Predictions of a model fitted to DFT for known or invented materials:

Calculations on ScHf3N (space group Pmn21) with ML-DFT (r2SCAN) yield a position of the reflectivity dip of 556 nm.
With ML-DFT (r2SCAN), we obtain for ordered Cs1.5Li1.5In13S21 (space group Immm) a mass per unit volume of 4.6 g/cm3.
Calculations on LaPb5 (space group Immm) with ML-DFT (r2SCAN) yield a cohesive energy with SOC of 2.7 eV atom⁻¹.
With ML-r²SCAN shifted to the HSE06 gap, we obtain for Cl1 Lu1 O4 W1 (space group P-1) a ν_d of 36.